Machine-learning estimates, not calculations

the N-terminated antiperovskite-structured Ti3AlN (001)/Na (110) interface was studied in ML-r2SCAN+rVV10 (remark: this method has passed no lab check, and failed one on pairs that react), where its work of separation equals 0.84 J/m². Ni3P (110) with a RhTe (10-11) overlayer was studied in ML-r2SCAN+rVV10, where its work of separation equals 2.3 J/m². Within ML-r2SCAN+rVV10, SnSe (100) [Pnma] with an AgCuS (100) overlayer is found to have a work of separation of 0.32 J/m². tetragonal GeO2 (110) with an Ir3Si4 (100) overlayer was studied in ML-r2SCAN+rVV10 (remark: this method failed a lab check: work of separation), where its work of separation equals 1.83 J/m². PtSb (10-10) with an YB6 (110) overlayer was studied in ML-r2SCAN+rVV10, where its work of separation equals 1.93 J/m². Al (100) with a Rh (110) overlayer was studied in ML-r2SCAN+rVV10, where its work of separation equals 4.86 J/m². Within ML-r2SCAN+rVV10, NaLuS2 (10-14) with a HfH2 (101) overlayer (remark: this method failed a lab check: work of separation) is found to have a work of separation of 0.72 J/m². the thortveitite-structured Y2Si2O7 (110)/Re (0001) interface was studied in ML-r2SCAN+rVV10 (remark: this method failed a lab check: a work of adhesion's change between two substrates), where its work of separation equals 1.22 J/m². Within ML-r2SCAN+rVV10, SrCaGe (001) with a ScNi2 (111) overlayer (remark: this method failed a lab check: work of separation) is found to have a work of separation of 2.25 J/m². Within ML-r2SCAN+rVV10, Pm-3m CsCl(100) on P-4m2 Ga2AsP(001) [zincblende (100)] is found to have a work of separation of 0.44 J/m². ThOTe (001) with a TiC (100) overlayer was studied in ML-r2SCAN+rVV10 (remark: this method failed a lab check: work of separation), where its work of separation equals 0.43 J/m². Cu3VS4 (110) with a Nb5Te4 (110) overlayer was studied in ML-r2SCAN+rVV10 (remark: this method failed a lab check: work of separation), where its work of separation equals 0.91 J/m². Within ML-r2SCAN+rVV10, Pm-3m VRh3(100) on Fd-3m ZnCr2O4(100) (remark: this method failed a lab check: work of separation) is found to have a work of separation of 3.33 J/m². Ni3C (11-23) with an YCu5 (10-10) overlayer was studied in ML-r2SCAN+rVV10, where its work of separation equals 3.79 J/m². Within ML-r2SCAN+rVV10, LuMg (111) with a Ti2O (0001) overlayer is found to have a work of separation of 3.25 J/m². Within ML-r2SCAN+rVV10, Ce(001) on ZnO(10−10) (wurtzite structure) (remark: this method failed a lab check: a work of adhesion's change between two substrates) is found to have a work of separation of 2.19 J/m². Ni3Si (100) with an AlB2-type YSi2 (11-20) overlayer was studied in ML-r2SCAN+rVV10, where its work of separation equals 3.83 J/m². Within ML-r2SCAN+rVV10, TaSi2 (10-10) with an Os (0001) overlayer is found to have a work of separation of 4.14 J/m². Ta2C (10-10) with a TaB2 (10-11) overlayer was studied in ML-r2SCAN+rVV10, where its work of separation equals 4.8 J/m². BaMg2Bi2 (0001) with a SrCaSi (001) overlayer was studied in ML-r2SCAN+rVV10, where its work of separation equals 1.29 J/m². Within ML-r2SCAN+rVV10, SiO2 (100) [P4_12_12] with a TaGe2 (10-10) overlayer (remark: this method failed a lab check: work of separation) is found to have a work of separation of 2.9 J/m². Fm-3m Co2MnGe(100) on P-3m1 La2O2Se(01-11) was studied in ML-r2SCAN+rVV10 (remark: this method failed a lab check: work of separation), where its work of separation equals 1.67 J/m². Within ML-r2SCAN+rVV10, BaZnOS (001) with a ThRh3 (100) overlayer (remark: this method failed a lab check: work of separation) is found to have a work of separation of 1.77 J/m². B13C2 (0001) with a hexagonal Co (0001) overlayer was studied in ML-r2SCAN+rVV10, where its work of separation equals 4.12 J/m².